Calculated results with some random noise added

{"formula": "cubic GaAs", "case": "In substituting for Ga next to O on the As site", "xc": "approximate HSE06", "CBM-referenced depth of ε(+1/-1) [eV]": 0.25}
{"formula": "3C-SiC", "case": "nearest-neighbour pair of the Si monovacancy and the V_Si defect", "xc": "approximate HSE06", "remark": "v_Si–v_Si(0) can rearrange into a lower defect; v_Si–v_Si(-2) can rearrange into a lower defect", "0/-2 transition level relative to the CBM (downward) [eV]": -0.25}
{"formula": "bulk 2H-WSe2", "case": "complex of substitutional N on the Se sublattice and Ta on the W site", "xc": "approximate HSE06", "transition level below conduction band (-1/-2) [eV]": 0.97}
{"formula": "α-Al2O3", "case": "F on the O sublattice directly beside C on the O sublattice", "xc": "approximate HSE06", "remark": "C_O–F_O(+7) has rearranged away from the named sites; C_O–F_O(+7) may not be converged; C_O–F_O(+5) may not be converged; the host may rearrange around C_O–F_O(+5)", "distance of the +7/+5 level below the conduction band [eV]": 7.34}
{"formula": "rhombohedral LaAlO3", "case": "1NN complex of a vacant Al site with a vacant O site", "xc": "approximate HSE06", "charge transition level (-1/-2) below the conduction band minimum [eV]": 1.11}
{"formula": "wurtzite AlN", "case": "complex of a Mg atom occupying an Al site and Zn replacing an Al atom", "xc": "approximate HSE06", "transition level below conduction band (-1/-2) [eV]": 3.44}
{"formula": "monoclinic HfO2", "case": "C_O-Nb_Hf pair", "xc": "approximate HSE06", "remark": "C_O–Nb_Hf(+7) may not be converged; C_O–Nb_Hf(+5) may not be converged", "transition level below conduction band (+7/+5) [eV]": 4.12}
{"formula": "cubic BN", "case": "C on B's site next to C on N's site", "xc": "approximate HSE06", "remark": "at or just beyond a band edge in HSE06", "depth of the 0/-2 level below the CBM [eV]": -0.62}
{"formula": "ZrSiO4", "sg": "I41/amd", "case": "P substituting for Si beside a La atom occupying a Zr site", "xc": "approximate HSE06", "charge transition level (+1/0) below the conduction band minimum [eV]": 6.58}
{"formula": "silicon", "case": "1NN complex of a single C interstitial with a single F interstitial", "xc": "approximate HSE06", "remark": "at or just beyond a band edge in HSE06", "+2/0 level below the conduction band minimum [eV]": 0.95}
{"formula": "sinoite (Si2N2O)", "case": "B-on-Si substitution and P at a site normally held by Si side by side", "xc": "approximate HSE06", "remark": "some electrons of B_Si–P_Si(-4) may be the host's own; B_Si–P_Si(-4) may not be converged; the host may rearrange around B_Si–P_Si(-4)", "depth of the -2/-4 level below the CBM [eV]": 0.85}
{"formula": "bixbyite In2O3", "case": "C_O-Si_In complex", "xc": "approximate HSE06", "remark": "C_O–Si_In(+5) has rearranged away from the named sites; C_O–Si_In(+5) may not be converged; C_O–Si_In(+4) has rearranged away from the named sites", "transition level below conduction band (+5/+4) [eV]": 0.83}
{"formula": "quartz-type GeO2", "case": "vacant Ge site paired with a vacant O site", "xc": "approximate HSE06", "remark": "the host may rearrange around v_Ge–v_O(-4); v_Ge–v_O(-4) may not be converged; v_Ge–v_O can rearrange into a lower defect", "-2/-4 thermodynamic level below the CBM [eV]": 0.1}
{"formula": "low quartz (SiO2)", "case": "As_Si-F_O complex", "xc": "approximate HSE06", "energy of the 0/-2 transition below the conduction band bottom [eV]": 1}
{"formula": "α-Ge", "case": "missing Ge atom", "xc": "approximate HSE06", "CBM-referenced depth of ε(-2/-3) [eV]": 0.25}